Estimated by a model fitted to DFT

estimated HSE06 hybrid DFT gives Mo migration by the vacancy mechanism in SiC (space group P63mc) (4H, on C's site, paired with a vacancy of C, charge -2) a migration barrier of 4.28 eV.